At the ML-DFT-r2SCAN level, monoclinic Na<sub>2</sub>LiCe<sub>3</sub>S<sub>6</sub> (space group No. 12) shows a ΔH<sub>f</sub> of -2.08 eV atom⁻¹.